Sc2Co17 [Pmn21], (120) surface by ML-r2SCAN meta-GGA -> surface formation energy 2.29 J/m2
Ru2P contact to SiGe (110) by ML-r2SCAN with HSE06 band edges (remark: this method failed a lab check) -> n-type SBH 0.64 eV